Machine-learning estimates, not calculations

We ran ML-r2SCAN on Moᵢ migration in fluorite-type calcium fluoride (1+ charge state) and found that its migration barrier is 1.8 eV.
When the complex formed by substitutional silicon on the germanium site and substitutional lithium on the germanium site in rutile germanium dioxide in P4₂/mnm is calculated with ML-predicted HSE06 (remark: shallow levels aren't counted), the E_CBM - E(0/-) is 2.78 eV.
When the complex formed by chromium at an interstitial site and beryllium at an interstitial site in alpha-alumina is calculated with ML-HSE06, the Eb ((Beᵢ–Crᵢ)²⁺ from Beᵢ²⁺ + Crᵢ⁰, > 0 is attractive) is 1.02 eV.
We ran ML-predicted HSE06 on Au on C's site next to Sn on Si's site in 4H-SiC in P63mc and found that its Eb ((Au_C–Sn_Si)²⁻ from Au_C²⁻ + Sn_Si⁰, > 0 is attractive) is 0.27 eV.